Estimates for ideal, clean interfaces

crystal  method  remark  result
orthorhombic Sr2Ge (010)/monoclinic CaGa4O7 (100)  ML-r2SCAN+rVV10  -  work of separation per unit area 2.27 J/m²
I4/m Ti5Se4(110) on P6/mmm YGa2(10-11)  ML-r2SCAN+rVV10  -  work of separation per unit area 1.22 J/m²
C15 MgCu2 (100)/cubic LuRh2 (100)  ML-r2SCAN+rVV10  -  work of separation per unit area 3.33 J/m²
tetragonal Ni2B (110)/cubic InP (111)A  ML-r2SCAN+rVV10  this method failed a lab check: work of separation  work of separation per unit area 2.86 J/m²
P4/mmm NbRu(110) on Pna21 ZnCl2(010)  ML-r2SCAN+rVV10  this method failed a lab check: work of separation  work of separation per unit area 1.65 J/m²
tetragonal Sn (101)/tetragonal Hf3Te2 (001)  ML-r2SCAN+rVV10  -  work of separation per unit area 0.42 J/m²
Fm-3m AcH2(111) on P63/mmc Ti2AlC(0001)  ML-r2SCAN+rVV10  -  work of separation per unit area 2.2 J/m²
P-4m2 AlInAs2(001) [zincblende (100)] on P42/nmc ZrO2(001)  ML-r2SCAN+rVV10  -  work of separation per unit area 0.55 J/m²
I-4 BAsO4(100) on Fm-3m NaF(100)  ML-r2SCAN+rVV10  -  work of separation per unit area 0.22 J/m²
bcc Li (110)/tetragonal BaCu2O2 (100)  ML-r2SCAN+rVV10  this method failed a lab check: work of separation  work of separation per unit area 1.4 J/m²
monoclinic Ta6S (001)/fcc Ag (111)  ML-r2SCAN+rVV10  -  work of separation per unit area 2.9 J/m²
tetragonal PdHg (110)/hexagonal LaGa2 (0001)  ML-r2SCAN+rVV10  -  work of separation per unit area 2.38 J/m²
orthorhombic NiGe (001)/cubic ThN (100)  ML-r2SCAN+rVV10  -  work of separation per unit area 2.19 J/m²
R-3m YOF(01-12) on P63/mmc WS2(0001)  ML-r2SCAN+rVV10  -  work of separation per unit area 0.33 J/m²
tetragonal NbPd3 (001)/cubic Na2S (111)  ML-r2SCAN+rVV10  this method failed a lab check: work of separation  work of separation per unit area 0.87 J/m²
Pb (111) on a molybdenum disilicide-type WSi2 (110) substrate  ML-r2SCAN+rVV10  this method has passed no lab check, and failed one on pairs that react  interface separation energy 1.53 J/m²
Pm-3m RuAl(100) on Pm-3m TmIn3(100)  ML-r2SCAN+rVV10  -  work of separation per unit area 4.17 J/m²
tetragonal SrMoO4 (001)/orthorhombic AlInN2 (010) [wurtzite (10-10)]  ML-r2SCAN+rVV10  -  work of separation per unit area 0.91 J/m²
fcc Rh (100)/orthorhombic HfSi2 (010)  ML-r2SCAN+rVV10  -  work of separation per unit area 5.5 J/m²
orthorhombic CaAg (001)/hexagonal InGaO3 (11-20)  ML-r2SCAN+rVV10  this method failed a lab check: work of separation  work of separation per unit area 2.43 J/m²
cubic ZrMo2 (100)/cubic ScPd3 (100)  ML-r2SCAN+rVV10  -  work of separation per unit area 4.19 J/m²
L12 Ni3Si (110)/cubic AgCl (110)  ML-r2SCAN+rVV10  this method failed a lab check: work of separation  work of separation per unit area 1.95 J/m²
hexagonal Mo2GaC (0001)/cubic InP (111)A  ML-r2SCAN+rVV10  this method failed a lab check: work of separation  work of separation per unit area 3.44 J/m²
orthorhombic FeAl6 (001)/tetragonal Cu2HgSiTe4 (103)  ML-r2SCAN+rVV10  this method failed a lab check: work of separation  work of separation per unit area 1.54 J/m²